A fitted model's guesses for possibly hypothetical materials (not first-principles results)

[ML-HSE06] Fr3KZn2Sn2 [Pm, no. 6]: estimated spin-orbit-corrected direct band-gap energy = 0.75 eV